Output of a DFT surrogate (not first-principles results).

ML-r²SCAN with HSE06's shift run on non-crystalline Nb0.38Ti0.25B0.25La0.12O2.005 (remark: a learned potential made the glass; this method failed a lab check) finished: estimated Tauc-plot optical bandgap = 4.2 eV
ML-r²SCAN with HSE06's shift run on amorphous Si57W25Zr12S6 oxide (remark: a learned potential made the glass; this method failed a lab check) finished: estimated Tauc-plot optical bandgap = 4.5 eV
ML-r²SCAN with HSE06's shift run on non-crystalline La0.62Lu0.31W0.07O1.605 (remark: a learned potential made the glass; this method failed a lab check) finished: estimated Tauc-plot optical bandgap = 4.4 eV
ML-r²SCAN with HSE06's shift run on amorphous Si47Al29Zr24 oxide (remark: a learned potential made the glass; this method failed a lab check) finished: estimated Tauc-plot optical bandgap = 5.7 eV
ML-r²SCAN with HSE06's shift run on non-crystalline Ba0.54Al0.25Mg0.21O1.125 (remark: a learned potential made the glass; this method failed a lab check) finished: estimated Tauc-plot optical bandgap = 4.4 eV
ML-r²SCAN with HSE06's shift run on non-crystalline Ge7La31Te62 (remark: a learned potential made the glass; this method failed a lab check) finished: estimated Tauc-plot optical bandgap = 1.5 eV
ML-r²SCAN with HSE06's shift run on non-crystalline Al0.61Zn0.39O1.305 (remark: a learned potential made the glass; this method failed a lab check) finished: estimated Tauc-plot optical bandgap = 3.9 eV
ML-r²SCAN with HSE06's shift run on non-crystalline Ge35Sb31Te34 (remark: a learned potential made the glass; this method failed a lab check) finished: estimated Tauc-plot optical bandgap = 0.3 eV